# Output of a DFT surrogate (not calculations)

- orthorhombic TiGe₂(010)/pyrochlore-type La₂Zr₂O₇(110): ML-r2SCAN+rVV10 with HSE06 band edges (remark: this method failed a lab check) barrier height ΦBn 1.95 eV
- tetragonal Y₂BiO₂(001)/cubic FeSi(110): ML-r2SCAN+rVV10 with HSE06 band edges (remark: this method failed a lab check) barrier height ΦBn 0.78 eV
- hexagonal Ru(0001)/defect chalcopyrite ZnAl₂Te₄(100): ML-r2SCAN+rVV10 with HSE06 band edges (remark: this method failed a lab check) barrier height ΦBn 1.61 eV
- cubic Ni₃Ge(111)/rhombohedral Al₂O₃(0001): ML-r2SCAN+rVV10 with HSE06 band edges (remark: this method failed a lab check) barrier height ΦBn 4.92 eV
- I4/mmm TiH2(112) on P42/mnm MnF2(100): ML-r2SCAN+rVV10 with HSE06 band edges (remark: this method failed a lab check) barrier height ΦBn 1.98 eV
- cubic Nb₃Ge(100)/orthorhombic CaZrO₃(010), coincidence cell 2: ML-r2SCAN+rVV10 with HSE06 band edges (remark: this method failed a lab check) barrier height ΦBn 1.58 eV
- face-centered cubic Ac(100)/rhombohedral LiCoO₂(10-14): ML-r2SCAN+rVV10 with HSE06 band edges (remark: this method failed a lab check) barrier height ΦBn 1.48 eV
- R-3m LiPb(01-12) on P21/c SrBiO3(10-1): ML-r2SCAN+rVV10 with HSE06 band edges (remark: this method failed a lab check) barrier height ΦBn -0.02 eV
- anti-ThCr2Si2-type Gd₂BiO₂(101)/cubic BaSnO₃(100): ML-r2SCAN+rVV10 with HSE06 band edges (remark: this method failed a lab check; 4f levels left out) barrier height ΦBn -0.61 eV
- face-centered cubic Pt(100)/orthorhombic SrSi₆N₈(100): ML-r2SCAN+rVV10 with HSE06 band edges (remark: this method failed a lab check) barrier height ΦBn 2.50 eV
- hexagonal Hf(10-11)/matlockite-type NdOCl(001): ML-r2SCAN+rVV10 with HSE06 band edges (remark: this method failed a lab check; 4f levels left out) barrier height ΦBn 1.40 eV
- hexagonal close-packed Os(0001)/sulvanite-type Cu₃VSe₄(110): ML-r2SCAN+rVV10 with HSE06 band edges (remark: this method failed a lab check) barrier height ΦBn 0.60 eV
- B1 HoS(100)/monoclinic LuNbO₄(110): ML-r2SCAN+rVV10 with HSE06 band edges (remark: this method failed a lab check; 4f levels left out) barrier height ΦBn 0.48 eV
- full-Heusler Co₂MnSn(111)/orthorhombic Na₂PtO₂(010), coincidence cell 3: ML-r2SCAN+rVV10 with HSE06 band edges (remark: this method failed a lab check) barrier height ΦBn 1.41 eV
- pyrochlore Bi₂Ir₂O₇(110)/orthorhombic Bi₂TeO₆(110): ML-r2SCAN+rVV10 with HSE06 band edges (remark: this method failed a lab check) barrier height ΦBn 0.41 eV
- face-centered cubic Al(110)/monoclinic La₂SiO₅(010): ML-r2SCAN+rVV10 with HSE06 band edges (remark: this method failed a lab check) barrier height ΦBn 1.77 eV
- I4/mmm NbPd3(001) on Pna21 BeSiN2(010): ML-r2SCAN+rVV10 with HSE06 band edges (remark: this method failed a lab check) barrier height ΦBn 3.33 eV
- P-3m1 PtSe2(0001) on Amm2 BaTiO3(010): ML-r2SCAN+rVV10 with HSE06 band edges (remark: this method failed a lab check) barrier height ΦBn 1.30 eV
- TiSi₂(001) (Cmcm)/rhombohedral Bi₂Te₂Se(0001): ML-r2SCAN+rVV10 with HSE06 band edges (remark: this method failed a lab check) barrier height ΦBn -0.79 eV
- orthorhombic Ru₅Si₃(010)/orthorhombic MgB₇(010): ML-r2SCAN+rVV10 with HSE06 band edges (remark: this method failed a lab check) barrier height ΦBn 1.14 eV
- hexagonal TaSi₂(0001)/antiferroelectric PbZrO₃(100): ML-r2SCAN+rVV10 with HSE06 band edges (remark: this method failed a lab check) barrier height ΦBn 1.69 eV
- tetragonal SrNb₄O₆(001)/zircon-type CaCrO₄(110): ML-r2SCAN+rVV10 with HSE06 band edges (remark: this method failed a lab check) barrier height ΦBn 0.32 eV
- Pm-3n Nb3Sn(110) on I-42d SiO2(110): ML-r2SCAN+rVV10 with HSE06 band edges (remark: this method failed a lab check) barrier height ΦBn 2.79 eV
- face-centered cubic Pt(100)/orthorhombic MoO₃(100): ML-r2SCAN+rVV10 with HSE06 band edges (remark: this method failed a lab check) barrier height ΦBn 0.25 eV
- rhombohedral Ti₅Al₂C₃(0001)/cubic BaZrO₃(110): ML-r2SCAN+rVV10 with HSE06 band edges (remark: this method failed a lab check) barrier height ΦBn 0.20 eV
- B2 TbZn(111)/tetragonal BAsO₄(100): ML-r2SCAN+rVV10 with HSE06 band edges (remark: this method failed a lab check; 4f levels left out) barrier height ΦBn 1.29 eV
- MAX-phase Ti₂GaN(0001)/B3 AlSb(111)B, coincidence cell 2: ML-r2SCAN+rVV10 with HSE06 band edges (remark: this method failed a lab check) barrier height ΦBn 1.01 eV
- cubic ZrMo₂(111)/low-BaSi₂O₅(100): ML-r2SCAN+rVV10 with HSE06 band edges (remark: this method failed a lab check) barrier height ΦBn 1.11 eV
- H-phase Ti₂AlN(0001)/rhombohedral KErS₂(10-14): ML-r2SCAN+rVV10 with HSE06 band edges (remark: this method failed a lab check; 4f levels left out) barrier height ΦBn 0.27 eV
- body-centered cubic Na(110)/monoclinic Y₂Si₂O₇(110): ML-r2SCAN+rVV10 with HSE06 band edges (remark: this method failed a lab check) barrier height ΦBn 1.24 eV
- orthorhombic SrSn(001)/tetragonal AgGaS₂(101): ML-r2SCAN+rVV10 with HSE06 band edges (remark: this method failed a lab check) barrier height ΦBn 0.60 eV
- P6/mmm YGa2(0001) on I-42d CuInSe2(110): ML-r2SCAN+rVV10 with HSE06 band edges (remark: this method failed a lab check) barrier height ΦBn -0.23 eV